Surrogate-model predictions:

We ran ML-DFT (r2SCAN) on amorphous 34.2In2O3–53.7TiO2–12.1ZrO2 (mol%) (remark: a learned potential made the glass) and found that its static relative permittivity is 21.6.
We ran ML-DFT (r2SCAN) on the (311) facet of BrN (Fm-3m) and found that its surface energy σ is 0.03 J m⁻².
When AlCs4CuTe4 (I222) is calculated with ML-r2SCAN+rVV10, the ΔE_f is -1.00 eV per atom.
When ZnSe(110) (F-43m)/BAs(111)A (F-43m), fit 2 is calculated with ML-r2SCAN+rVV10 with HSE06 band edges, the valence-band edge of ZnSe above that of BAs is -1.10 eV.
When RhTiWO6 (P42nm) is calculated with ML-r2SCAN+U, the shear modulus of elasticity is 98 GPa.
We ran ML-r2SCAN+U on NiSc2SbO6 (I212121) and found that its shear modulus of elasticity is 68 GPa.
When YAs on 3C-SiC(001) is calculated with ML-r2SCAN with HSE06 band edges (remark: this method failed a lab check), the Φ_Bn is 0.55 eV.
When a neutral missing germanium atom in GeO6Sr2V (I4/mmm) (Ge-rich conditions) is calculated with ML-r2SCAN+U, the defect formation energy is 4.39 eV.
We ran ML-DFT (r2SCAN) on amorphous 49.1TiO2–28.2SiO2–11.7La2O3–11Ta2O5 (mol%) (remark: a learned potential made the glass) and found that its ΔE_form is -3.10 eV per atom.
We ran ML-hybrid DFT (HSE06) on amorphous Si64Ta36 oxide (remark: a learned potential made the glass) and found that its estimated electronic band gap taking tail states into account is 5.25 eV.
When the (110) surface of YNiPt2 (P4/mmm) is calculated with ML-DFT (r2SCAN), the surface energy σ is 1.73 J m⁻².
We ran ML-DFT (r2SCAN) on an YSb/Cd2SeTe(110) stack and found that its energy per unit interface area is -0.54 J m⁻².
We ran ML-DFT (r2SCAN) on amorphous Sn77In17Ga6 oxide (remark: a learned potential made the glass) and found that its static relative permittivity is 14.8.
We ran ML-r2SCAN+U on a learned potential's paths on magnesium vacancy diffusion in BeMg3O13Sb6 (P4_2/mbc) (ion charge: 2, path: the easiest) and found that its E_mig is 1.73 eV.
We ran ML-DFT (r2SCAN) on a single lanthanum impurity atom in Mo (molybdenum) and found that its impurity solution energy relative to its pure element is 3.39 eV.
We ran ML-r2SCAN+rVV10 on Sc2BiO (P63/mmc) and found that its estimated electronic band gap is 0.00 eV.
When the (112) facet of Ga4MgNi (Cmcm) is calculated with ML-DFT (r2SCAN), the electron work function is 4.25 eV.
We ran ML-r2SCAN+rVV10 with HSE06 band edges on Mn2Au(001) (I4/mmm) on SrZn2As2(10-11) (P-3m1) (remark: this method failed a lab check) and found that its Φ_Bn is 0.54 eV.
When a chlorine-on-oxygen substitution in Mo2O7Zn (P2_1) is calculated with ML-hybrid DFT (HSE06) (remark: further charges may be stable), the (−/0) level relative to the valence band maximum is 4.70 eV.
We ran ML-DFT (r2SCAN) on the (010) facet of N3Si2Y (Pnna) and found that its surface energy σ is 1.86 J m⁻².
When P2S8Zn3 (P-4n2) is calculated with ML-DFT (r2SCAN) (remark: without LO-TO splitting), the highest phonon wavenumber at q = 0 (without LO–TO splitting) is 582 cm^-1.
We ran ML-DFT (r2SCAN) on Ba3Co8Pd6Si6Y8 (P4/mmm) (remark: without LO-TO splitting) and found that its highest phonon wavenumber at q = 0 (without LO–TO splitting) is 365 cm^-1.
We ran ML-DFT (r2SCAN) on Mg14Pd3Pt21TlZr21 (P-3m1) and found that its ΔE_f is -0.93 eV per atom.
We ran ML-DFT (r2SCAN) on AgBaCuSSe2 (Cmcm) (remark: without LO-TO splitting) and found that its highest phonon wavenumber at q = 0 (without LO–TO splitting) is 296 cm^-1.